# ML estimates for materials that may not exist (not calculations)

## junction between Zn0.5Mg0.5Se0.75Te0.25 and ZnS, strained to GaSb (001)
ML-HSE06 + spin-orbit coupling results
remark: this method failed a lab check
conduction band step from Zn0.5Mg0.5Se0.75Te0.25 to ZnS: -0.39 eV

## AlAs0.5625Sb0.4375/In0.3125Al0.6875As on GaAs(001)
ML-HSE06 + spin-orbit coupling results
remark: this method failed a lab check
conduction band step from AlAs0.5625Sb0.4375 to In0.3125Al0.6875As: 0.15 eV

## junction between In0.5Al0.0625Ga0.4375As and Ge, strained to CdS0.75Te0.25 (001)
ML-HSE06 + spin-orbit coupling results
remark: this method failed a lab check
conduction band step from In0.5Al0.0625Ga0.4375As to Ge: 0.02 eV

## junction between GaP0.6875As0.3125 and In0.125Al0.8125Ga0.0625As, strained to GaAs (001)
ML-HSE06 + spin-orbit coupling results
remark: this method failed a lab check
conduction band step from GaAs0.3125P0.6875 to In0.125Al0.8125Ga0.0625As: -0.01 eV

## junction between Ge and ZnTe, strained to GaSb (001)
ML-HSE06 + spin-orbit coupling results
remark: this method failed a lab check
conduction band step from Ge to ZnTe: 1.32 eV

## Zn0.75Mg0.25Se/Sn on GaAs(001)
ML-HSE06 + spin-orbit coupling results
remark: this method failed a lab check
conduction band step from Zn0.75Mg0.25Se to Sn: -0.11 eV

## junction between CdTe0.8125Se0.1875 and Al0.3125In0.6875Sb, strained to CdTe (001)
ML-HSE06 + spin-orbit coupling results
remark: this method failed a lab check
conduction band step from CdSe0.1875Te0.8125 to In0.6875Al0.3125Sb: 0.10 eV

## junction between AlSb0.5625As0.4375 and Al0.5In0.5As, strained to InP (001)
ML-HSE06 + spin-orbit coupling results
remark: this method failed a lab check
conduction band step from AlAs0.4375Sb0.5625 to In0.5Al0.5As: -0.40 eV

## junction between InP0.75As0.25 and In0.6875Ga0.3125As0.4375Sb0.5625, strained to In0.625Al0.375As (001)
ML-HSE06 + spin-orbit coupling results
remark: this method failed a lab check
conduction band step from InAs0.25P0.75 to In0.6875Ga0.3125As0.4375Sb0.5625: 0.03 eV

## junction between GaSb0.625As0.375 and Zn0.375Cd0.25Mg0.375Se, strained to InP (001)
ML-HSE06 + spin-orbit coupling results
remark: this method failed a lab check
conduction band step from GaAs0.375Sb0.625 to Zn0.375Cd0.25Mg0.375Se: -0.01 eV

## junction between GaN and Zn0.875Mg0.125O, strained to ZnO (10−10)
ML-HSE06 + spin-orbit coupling results
remark: this method failed a lab check
conduction band step from GaN to Mg0.125Zn0.875O: -0.14 eV

## Ge/In0.3125Ga0.6875As0.8125P0.1875 on Ge(110)
ML-HSE06 + spin-orbit coupling results
remark: this method failed a lab check
conduction band step from Ge to In0.3125Ga0.6875As0.8125P0.1875: -0.11 eV

## junction between Ga0.875Al0.125As and GaAs, strained to GaAs0.8125Sb0.1875 (001)
ML-HSE06 + spin-orbit coupling results
remark: this method failed a lab check
conduction band step from Al0.125Ga0.875As to GaAs: -0.08 eV

## junction between AlSb and Ga0.25Al0.75Sb, strained to InP (001)
ML-HSE06 + spin-orbit coupling results
remark: this method failed a lab check
conduction band step from AlSb to Al0.75Ga0.25Sb: 0.02 eV

## AlAs0.625Sb0.375/InP on GaSb(001)
ML-HSE06 + spin-orbit coupling results
remark: this method failed a lab check
conduction band step from AlAs0.625Sb0.375 to InP: -0.52 eV

## junction between Zn0.6875Mg0.3125S0.1875Se0.8125 and Ga0.4375In0.5625As, strained to In0.25Ga0.75As (001)
ML-HSE06 + spin-orbit coupling results
remark: this method failed a lab check
conduction band step from Zn0.6875Mg0.3125S0.1875Se0.8125 to In0.5625Ga0.4375As: -0.68 eV

## junction between In0.125Al0.375Ga0.5N and Ga0.5Al0.5N, strained to GaN (0001)
ML-HSE06 + spin-orbit coupling results
remark: this method failed a lab check
conduction band step from In0.125Al0.375Ga0.5N to Al0.5Ga0.5N: 0.54 eV

## junction between Ge0.875Si0.125 and Ge0.125Si0.875, strained to Ge (110)
ML-HSE06 + spin-orbit coupling results
remark: this method failed a lab check
conduction band step from Si0.125Ge0.875 to Si0.875Ge0.125: -0.39 eV

## ZnS0.6875Te0.3125/In0.3125Al0.6875P on GaAs(110)
ML-HSE06 + spin-orbit coupling results
remark: this method failed a lab check
conduction band step from ZnS0.6875Te0.3125 to In0.3125Al0.6875P: 0.07 eV

## junction between Ge0.34375Si0.65625 and In0.5Al0.4375Ga0.0625As, strained to Si0.4375Ge0.5625 (001)
ML-HSE06 + spin-orbit coupling results
remark: this method failed a lab check
conduction band step from Si0.65625Ge0.34375 to In0.5Al0.4375Ga0.0625As: 0.28 eV

## In0.8125Al0.125Ga0.0625As/GaSb on GaSb(001)
ML-HSE06 + spin-orbit coupling results
remark: this method failed a lab check
conduction band step from In0.8125Al0.125Ga0.0625As to GaSb: 0.74 eV

## InAs0.875P0.125/In0.25Al0.6875Ga0.0625As on Al0.875Ga0.125As(001)
ML-HSE06 + spin-orbit coupling results
remark: this method failed a lab check
conduction band step from InAs0.875P0.125 to In0.25Al0.6875Ga0.0625As: 0.86 eV

## junction between GaSb and Al0.25In0.75As, strained to GaAs0.3125Sb0.6875 (110)
ML-HSE06 + spin-orbit coupling results
remark: this method failed a lab check
conduction band step from GaSb to In0.75Al0.25As: -0.61 eV

## junction between Ge0.4375Si0.5625 and Ge0.46875Si0.53125, strained to Si0.75Ge0.25 (001)
ML-HSE06 + spin-orbit coupling results
remark: this method failed a lab check
conduction band step from Si0.5625Ge0.4375 to Si0.53125Ge0.46875: 0.02 eV

## junction between Ga0.25In0.75As and Al0.25In0.75As, strained to GaAs (001)
ML-HSE06 + spin-orbit coupling results
remark: this method failed a lab check
conduction band step from In0.75Ga0.25As to In0.75Al0.25As: 0.31 eV

## junction between Ga0.6875In0.3125P and AlP0.875As0.125, strained to GaAs (110)
ML-HSE06 + spin-orbit coupling results
remark: this method failed a lab check
conduction band step from In0.3125Ga0.6875P to AlAs0.125P0.875: -0.35 eV

## junction between Ga0.0625In0.9375As and Mg0.75Cd0.25S, strained to InAs0.875Sb0.125 (001)
ML-HSE06 + spin-orbit coupling results
remark: this method failed a lab check
conduction band step from In0.9375Ga0.0625As to Cd0.25Mg0.75S: 1.10 eV

## junction between Mg0.1875Zn0.8125Se and AlSb, strained to InP (001)
ML-HSE06 + spin-orbit coupling results
remark: this method failed a lab check
conduction band step from Zn0.8125Mg0.1875Se to AlSb: 0.40 eV

## junction between GaP0.5As0.5 and ZnTe0.0625S0.9375, strained to GaAs (001)
ML-HSE06 + spin-orbit coupling results
remark: this method failed a lab check
conduction band step from GaAs0.5P0.5 to ZnS0.9375Te0.0625: -0.12 eV

## junction between Ga0.4375In0.5625P and Ga0.8125Al0.1875As, strained to GaSb (001)
ML-HSE06 + spin-orbit coupling results
remark: this method failed a lab check
conduction band step from In0.5625Ga0.4375P to Al0.1875Ga0.8125As: -0.12 eV

## junction between In0.1875Al0.8125As0.3125P0.6875 and ZnSe, strained to InP (001)
ML-HSE06 + spin-orbit coupling results
remark: this method failed a lab check
conduction band step from In0.1875Al0.8125As0.3125P0.6875 to ZnSe: 0.00 eV

## junction between Ga0.5In0.5As and InAs, strained to InP (001)
ML-HSE06 + spin-orbit coupling results
remark: this method failed a lab check
conduction band step from In0.5Ga0.5As to InAs: -0.19 eV